At the ML-r2SCAN level, BaMg2Cd4 (No. 139) shows a shear modulus of 19 GPa.
According to ML-r2SCAN, Si8Mo4C3N3 (No. 111) has a shear modulus of 172 GPa.